crystal; space group; system; method; remark; result
LaFeMo4; F-43m, no. 216; -; ML-DFT-r2SCAN; -; formation energy 0.26 eV per atom
34.2Ta2O5–61.7HfO2–4BaO glass (mol%); -; -; ML-r2SCAN with HSE06's shift; "a learned potential made the glass; this method failed a lab check"; estimated Tauc gap 4.84 eV
Cu2ZnGe2; P63/mmc; (10-10) surface; ML-DFT-r2SCAN; -; E_vac − EF 4.44 eV
SiTeS; I4/mmm, no. 139; -; ML-DFT-r2SCAN; -; high-frequency dielectric constant ε∞ (r2SCAN) 5.19